# Estimates from a network trained on simulations (not simulated directly)

With ML-DFT (r2SCAN), we obtain for tetragonal YbAl4 (I4/mmm, #139) an Im ε_inter at ħω = 2 eV of 31.0.
With ML-DFT (r2SCAN), we obtain for tetragonal Mn6Ge2MoN (P-4m2, #115) an average sound speed v_avg of 3.27 km s⁻¹.
With ML-hybrid DFT (HSE06), we obtain for triclinic IBrF (P-1, #2) a predicted direct band gap with SOC of 2.27 eV.
With ML-r²SCAN+rVV10, we obtain for monoclinic C4H6O4Mg (P21/c, #14) a pressure derivative of the band gap of -44 meV/GPa.
With ML-r²SCAN + spin-orbit coupling, we obtain for triclinic Ba5AlInSe7S (P-1, #2) a valence-band spin-splitting energy of 0.00 meV.
With ML-DFT (r2SCAN), we obtain for cubic PdIrAgSn (F-43m, #216) an Im ε_inter at ħω = 2 eV of 12.3.
With ML-DFT (r2SCAN), we obtain for RhPt2Ga4 (R-3m) a dip reflectivity R_dip of 47.2 %.
Calculations on tetragonal Ti2MgAl2 (I41/amd, #141) with ML-DFT (r2SCAN) yield a CIE 1976 lightness of 78.9.